Estimates, from a fitted model

For each compound: ML-estimated thermal conductivity [W m⁻¹ K⁻¹]; ML-estimated enthalpy of formation [eV per atom]
TlTbO2 = 1.78, -2.60
BeSnAs2 = 11.1, -0.19
RbTa3Se3 = 3.86, -0.89
Rb9BiTe6 = 0.53, -1.02
BiCeOSe2 = 0.82, -1.80
monoclinic Ba4YCo3O10 (Cm, #8) = 1.78, -2.46
Li8S6Ge = 3.01, -1.33
Co0.04Cu0.96O2 = 12.9, -0.36
Ga6Pd3PbSe14 = 1.40, -0.61
MnF4 = 2.69, -2.33
Ga3B2H3O9 = 4.41, -2.08
Cd4GeP4 = 2.26, -0.20
ZrO1.8H0.2 = 3.98, -3.56
cubic Fe1.96Pb0.04O3 (Ia-3, #206) = 8.7, -1.69
Nb2Cu3PdS9 = 2.76, -0.69
KAlCr2O8 = 3.48, -2.14
TmCoSb = 2.38, -0.74
Ca0.12Ba0.88Co1.92As2 = 12.5, -0.64
Sr4ErB3O10 = 1.56, -3.25
GdSbSe2O = 1.49, -1.70
Ba2HgSe3 = 0.60, -1.63
KLaGe2O6 = 2.17, -2.54
Pb0.98K0.02S = 2.08, -0.52
Pt0.5Y0.5O1.925 = 8.1, -2.15
Al0.96Br0.04N = 36.8, -1.63
Mg0.8Zn0.2O = 9.6, -2.85
Ta2PdO5 = 4.17, -2.56
hexagonal VReS4 (P-6m2, #187) = 14.8, -0.80
KBiTe2 = 0.78, -0.61
Cu0.55Ag0.4In0.98Ga0.02Te2 = 1.66, -0.31
Co0.96Pd0.04F2 = 5.2, -2.31
Ca0.2Ba0.8F2 = 2.58, -4.19